Estimates for ideal, clean interfaces

ScPt(110)/boron arsenate (100) interface
functional: ML-predicted r2SCAN+rVV10
remark: this method failed a lab check: work of separation
interface separation energy: 2.8 J/m²

Fm-3m YSe(100) on Pm-3m BaMoO3(111)
functional: ML-predicted r2SCAN+rVV10
interface separation energy: 1.42 J/m²